Surrogate-model predictions

{"formula": "monoclinic HfO2", "case": "extra F atom between lattice sites as a nearest neighbour of Fe substituting for Hf", "xc": "ML-estimated HSE06", "remark": "shallow levels aren't counted", "+1/0 level, VBM-referenced [eV]": 0.58}